Every entry in this file is a machine-learned estimate of what the listed functional would return, not a calculated or measured result. Some random noise has been added.

For a film of Ta(110) on HfO2(001) (baddeleyite structure) with S at a dose of 5.1e14 cm^-2 at the interface (remark: not checked against measurements), the relaxed interfacial work of separation at the ML-predicted r2SCAN level of theory is about 0.61 J/m².
We report the ML-predicted HSE06 binding energy (separated minus paired, all defects neutral) for a pair of adjacent defects in germanium comprising O at an interstitial site and a single Zn interstitial as about 1.25 eV.
ML-predicted HSE06 interstitial detachment energy (cost of moving the added interstitial far from the cluster, all species neutral) for the complex formed when Zn at an interstitial site joins a single SV defect in Si (Fd-3m): 4.48 eV.
We report the ML-predicted HSE06 association energy (energy released on pairing, with all species neutral) for an extra S atom between lattice sites in the first coordination shell of the S-on-Ge substitution in Ge as 1.15 eV.
The ML-predicted r2SCAN prediction for the separation energy per unit area (after relaxation, impurity kept on the side that minimizes the energy) of the Sn(100)/ε-TaN-type TaN(11-20) stack with a sheet density of 1.3e15 S atoms per cm² between the layers (remark: not checked against measurements) is about 0.19 J/m².
In the case of an empty Ge lattice site as a nearest neighbour of Sr at a site normally held by Ge in SiGe (F-43m), the defect-pair binding energy (all species neutral, positive for attraction) from ML-predicted HSE06 is about 3.16 eV.
As for W-ended tungsten carbide-type WC(0001) covered first with 9.1e14 S atoms per square centimetre and then with Mg(0001) (remark: not checked against measurements), the work of separation after relaxation with ML-predicted r2SCAN comes out at 0.7 J/m2.
The ML-predicted HSE06 defect binding energy (pair and separate parts all uncharged, positive means bound) for a vacancy on the Cd sublattice directly beside Se substituting for Te in zinc-blende CdTe is -0.2 eV.
The ML-predicted r2SCAN+rVV10 result for the interfacial work of separation of Ag(001) deposited over 13.0 atoms of S per square nanometre on IrO2(100) (rutile structure) (remark: this method has passed no lab check, and failed one on pairs that react) is 1.6 J/m2.
Method: ML-predicted r2SCAN; property: interfacial dopant segregation energy; structure: a single Pt interstitial where VCoSi meets Si(111) (remark: an idealized interface); value: -2.40 eV.
The ML-predicted r2SCAN result for the interfacial work of separation of an overlayer of Pd(001) on tugarinovite-type MoO2(100) with Mg at 9.1 atoms per nm² at the buried interface (remark: not checked against measurements) is about 1.7 J/m2.
